# Estimates from a network trained on simulations for materials that may not exist (not calculations)

| crystal | space group | theory | mean electron mass [m_e] |
|---|---|---|---|
| SrCuZnF6 | I23 | ML-r2SCAN meta-GGA | 33 |
| Sr2CrPO6 | I4/m | ML-r2SCAN+U | 1.2 |
| Be23CrO24 | P3m1 | ML-r2SCAN+U | 19 |
| La2Cu2O5 | C2/m | ML-r2SCAN meta-GGA | 3 |
| K4Np4Sn3GeO20 | P-1 | ML-r2SCAN meta-GGA | 8 |
| SnMo2PbWSeO12 | P21 | ML-r2SCAN meta-GGA | 3 |
| CaNiP2O7 | P-1 | ML-r2SCAN meta-GGA | 29 |
| FrMnInF6 | Imma | ML-r2SCAN+U | 0.5 |
| Al7B14Te30 | R32 | ML-r2SCAN+rVV10 | 1.8 |
| C15H14N2OS | P-1 | ML-r2SCAN+rVV10 | 6 |
| GaGeBr3 | Cmcm | ML-HSE06 with spin-orbit coupling where it matters, over all directions | 0.4 |
| Tl2MgVF6 | Fm-3m | ML-r2SCAN+U | 0.5 |
| Ca3B2Ge4O14 | C2 | ML-r2SCAN meta-GGA | 0.5 |
| Ti4Sn4PtRh3 | Cm | ML-r2SCAN meta-GGA | 1.6 |
| AlCoMoO6 | P42nm | ML-r2SCAN+U | 1.4 |
| CoSbS (cobalt antimony sulfide) | P21/c | ML-r2SCAN meta-GGA | 1.8 |
| Cu4Sb4Te12Ru3Pt | P-1 | ML-r2SCAN meta-GGA | 0.6 |
| Fr2AmCl6 | P4/mmm | ML-r2SCAN+rVV10 | 7 |
| Li4Mn3O7 | P-1 | ML-r2SCAN+U | 4 |
| Ge13H9BrN2O4 | P-1 | ML-r2SCAN+rVV10 | 1.2 |
| Cs7BaLu2B15O30 | R32 | ML-r2SCAN meta-GGA | 0.6 |
| CrGeSe3 | R-3 | ML-r2SCAN+rVV10 | 0.7 |
| Cd4PtS6 | Cc | ML-r2SCAN+rVV10 | 0.8 |
| Na2ZrSb2S6 | P-1 | ML-r2SCAN meta-GGA | 1.1 |